# A fitted model's guesses for real and hypothetical materials

Crystal  Symmetry  Case  Theory  Remark  Result
Tl2CuPt2Zr3Sb  Cm, #8  neutral copper vacancy, Cu-rich  ML-DFT (r2SCAN)  -  E_form 1.65 eV
Y2NiP3Pd3Rh  P21/m  -  ML-DFT (r2SCAN)  -  estimated Eg 0.00 eV
BaAl(BO3)F2  P-62c  K on Ba's site  ML-r2SCAN with HSE06 band edges  further charges may be stable  acceptor ionization energy (-/0) 1.67 eV
wolframite-type MoZnO4  -  (111) slab  ML-r2SCAN+rVV10  -  E_vac − E_VBM 7.73 eV
Mn2Ta3  P4/mbm, #127  (100) slab  ML-DFT (r2SCAN)  -  γ_surf 2.75 J m-2
Ag7Ni4Ta4Te22  P-31m, #162  -  ML-DFT (r2SCAN)  -  electron-phonon resistivity at 300 K 145 uOhm cm
tetragonal BaTiO3(100)/AgAlS2(110) interface  -  -  ML-r2SCAN+rVV10 with HSE06 band edges  -  band offset VBM(BaTiO3) − VBM(AgAlS2) -1.77 eV
CoGa4  R-3m  (11-26) surface  ML-DFT (r2SCAN)  -  meta-GGA (r2SCAN) adsorption energy for *H -0.26 eV
ScPt contact to GaN(000-1)  -  -  ML-r2SCAN with HSE06 band edges  this method failed a lab check  electron Schottky barrier 0.66 eV
Ta2Co3S8  Pbam, #55  (100) slab  ML-r2SCAN+rVV10  -  γ_surf 0.31 J m-2
In8CuO8  Fm-3m, #225  (110) slab  ML-DFT (r2SCAN)  -  γ_surf 0.60 J m-2
t-ZrO2(001)/orthorhombic SrZrO3(010) interface, coincidence cell 2  -  -  ML-r2SCAN+rVV10 with HSE06 band edges  -  band offset VBM(ZrO2) − VBM(SrZrO3) -0.88 eV
ZnNb3  Pm-3n, #223  neutral zinc vacancy, Zn-rich  ML-DFT (r2SCAN)  -  E_form 2.90 eV
Ge4TeSe3  C2, #5  -  ML-r2SCAN+rVV10  -  isotopically pure average lattice thermal conductivity at 300 K (r2SCAN, BTE) 2.51 W m⁻¹ K⁻¹
Ti2Ge  P63/mmc, #194  neutral titanium vacancy, Ti-rich  ML-DFT (r2SCAN)  -  E_form 1.52 eV
TiBaTeO5  C2/c, #15  -  ML-r2SCAN+U and HSE06  -  static dielectric constant κ 21.6
Ti3Al2O  P4132  -  ML-r2SCAN+rVV10  -  ΔHf -1.32 eV/atom
Nb0.5Al0.34Ta0.16O2.16 glass  -  -  ML-DFT (r2SCAN)  a learned potential made the glass  static dielectric constant ε0 15.5
Al3SiN3Se2  R-3, #148  -  ML-DFT (r2SCAN)  -  effective mass of holes 1.56 m0
PbCuGa5Zn4  Cmmm, #65  -  ML-DFT (r2SCAN)  -  ΔHf 0.08 eV/atom
amorphous As11Te12Se77  -  -  ML-r2SCAN+D3  a learned potential made the glass  E_form 0.06 eV/atom
Mo6MgSrS8  P1, #1  -  ML-r2SCAN+rVV10  -  average electron effective mass 1.73 m0
Zn2CaSi2  P4/nmm, #129  (112) slab  an ML model of the study of adsorption in HSE06 (starting from r2SCAN's structures)  -  energy of adsorption of OH from the Heyd–Scuseria–Ernzerhof (HSE06) functional -1.13 eV
In0.4375Ga0.5625As0.9375P0.0625/Hg0.6875Mg0.3125S0.375Se0.625 on AlAs0.5625P0.4375(001)  -  -  ML-HSE06 + spin-orbit coupling  this method failed a lab check  band offset VBM(In0.4375Ga0.5625As0.9375P0.0625) − VBM(Hg0.6875Mg0.3125S0.375Se0.625) 0.64 eV
Pb2As2O7  P-1, #2  -  ML-DFT (r2SCAN)  -  average electron effective mass 0.86 m0
interface between largely disordered Mo3Ca and Al2O3, with 4.5 interfacial O atoms per nm²  -  -  ML-DFT (r2SCAN)  a learned potential made the glass  unrelaxed work of separation 2.83 J m-2
CaCdP2O7  P-1  -  ML-hybrid DFT (HSE06)  -  optical permittivity ε_opt 2.78
Ga2SrAs2  P2/m, #10  substitutional hydrogen impurity at the arsenic site  ML-hybrid DFT (HSE06)  further charges may be stable  acceptor ionization energy (-/0) 0.42 eV
junction between LaSc0.25Y0.75O3 and KTaO3 on SrTiO3(001)  -  -  an ML model of a dielectric-dependent hybrid + spin-orbit coupling  this method failed a lab check  band offset CBM(KTaO3) − CBM(LaSc0.25Y0.75O3) -3.14 eV
InSe(0001) (P63/mmc) with a NbP(001) overlayer  -  -  ML-r2SCAN+rVV10  this method failed a lab check  interface separation energy 1.97 J m-2
MnRh5Te  P4/mmm  -  ML-hybrid DFT (HSE06)  -  estimated Eg 0.00 eV
C10H2I2O2S2  P21/c, #14  -  ML-r2SCAN+rVV10  -  effective mass of holes 3.3 m0